A fitted model's guesses for materials that may not exist (not calculations):

| compound | functional | remark | n-type barrier height [eV] |
|---|---|---|---|
| Fm-3m TiN(100) on Fddd Sc2S3(001) | ML-r²SCAN+rVV10 with HSE06 band edges | this method failed a lab check | 0.2 |
| orthorhombic Sb₂Te₃ (100) covered by hexagonal Pd₂Si (101̄0) | ML-r²SCAN+rVV10 with HSE06 band edges | this method failed a lab check | 0.2 |
| enargite Cu₃AsS₄ (010) covered by cubic LaCd (100) | ML-r²SCAN+rVV10 with HSE06 band edges | this method failed a lab check | 0.3 |
| Pm-3m ZrRu(100) on P42/mmc PtS(101) | ML-r²SCAN+rVV10 with HSE06 band edges | this method failed a lab check | 0.8 |